All results below come from a machine-learned surrogate that estimates what the named method would give; none is a calculation or measurement. Some random noise has been added.

Within the surrogate HSE06 approximation, the binding energy (energy released when two neutral defects form a neutral pair) for Ca substituting for La and a single La vacancy in adjacent positions in the hexagonal La2O3 lattice takes the value -0.44 eV.
Result for Pt3Si (cementite type) on SiGe(001) with substitutional Zn on the Si site at the interface (remark: an idealized interface), surrogate r2SCAN level, dopant segregation energy (best interface site relative to the semiconductor interior, negative if the interface is preferred): -0.88 eV.
The short answer is that the surrogate HSE06 binding energy (neutral pair relative to its separate neutral parts, positive if bound) for one S atom in place of a host Ge atom with one N atom in an interstitial position as its nearest neighbour in Ge is 2.4 eV.
Here the neutral-pair binding energy for a pair of adjacent defects in SnO2 (P42/mnm) comprising H at an interstitial site and one Sc atom in an interstitial position is given by surrogate HSE06 as 0.2 eV.
At the surrogate HSE06 level, the association energy (energy released on pairing, with all species neutral) for the 1NN complex of Se substituting for Si with a single O atom replacing Ge in SiGe (F-43m) is 2.1 eV.
Question: For the Mg-on-Ga substitution paired with substitutional S on the Sb site at nearest-neighbour distance in GaSb (remark: all defects neutral), what is the defect-defect binding energy in surrogate HSE06? Answer: 1.9 eV.
Evaluating the interstitial-to-cluster binding energy for the Cl_i defect bound to the vacancy-dopant cluster In4V in Ge (Fd-3m) (remark: all defects neutral) with surrogate HSE06 gives about 3.8 eV.
